Estimates, from a fitted model

Columns: ML-estimated electronic permittivity; ML-estimated bandgap [eV]; ML-estimated polycrystalline bulk modulus [GPa]
LiCa4(GaN2)3 5.2 2.9 109
CoFe<sub>2</sub>P<sub>2</sub>O<sub>8</sub> 3.09 3.1 87
Cd<sub>2</sub>Cr<sub>2</sub>Mg<sub>3</sub>Te<sub>4</sub>S<sub>4</sub> 7.2 1.3 51
Cd<sub>0.98</sub>Zn<sub>0.02</sub>As<sub>2</sub> (cadmium zinc arsenide) 11.3 1.0 44.5
CrInTeO<sub>6</sub> 4.17 2.7 180
YbH<sub>3</sub> (ytterbium hydride) 7.3 1.8 56
Cs<sub>0.5</sub>FK<sub>0.5</sub> 2.08 10.0 28.5
FeAs<sub>3</sub> (iron arsenide) 25.1 0.23 116